These calculated values have been blurred a little, so none is exact.

[approximate r2SCAN (Ansatz, unrelaxed)] The bulk-to-site segregation energy for As substituting for Si in plane 2 (site 1, 4 Si neighbors) at the a-Ti0.50Si0.50/Si interface, wide sample 3 is about -0.45 eV.
Approximate r2SCAN (VASP, relaxed, k points: 4) change in electron barrier height (ΔΦ_B,n) for S for Si in plane 2 (site 1, with 4 Si as neighbours) at a contact of amorphous Ti0.50Si0.50 on Si, sample 14: about 0.0 eV.
For the transition level ε(−3/0) measured from the VBM of C on Al's site next to F on O's site in alpha-Al2O3 (R-3c) (remark: C_Al–F_O(-3) has rearranged away from the named sites; C_Al–F_O can rearrange into a lower defect), approximate hybrid DFT (HSE06) yields 5.53 eV.
In the approximate DFT (r2SCAN) description of diffusion of Ru-site Cu via Ru vacancies in Ru, the vacancy formation energy is 2.9 eV.
